# Neural-network predictions for materials that may not exist (not calculations)

According to ML-r²SCAN, Ca2LiZrAs4 (P2/m) has a density of states at the Fermi level of 0.328 per eV per atom.
At the ML-r²SCAN level, Ba2Si5N8 (Cc) shows a maximum e31,f of a clamped film of 0.185 C/m2.
According to ML-r2SCAN+rVV10, Ga5Sb3Te3 (Pmm2) (temperature: 300 K) has a 50% thermal conductivity accumulation frequency of 41.4 cm^-1.
At the ML-r²SCAN level, Ca2Pd4Sb3Mg (P-4m2) shows a worst-axis ρ0λ of 22.2 ×10⁻¹⁶ Ω m².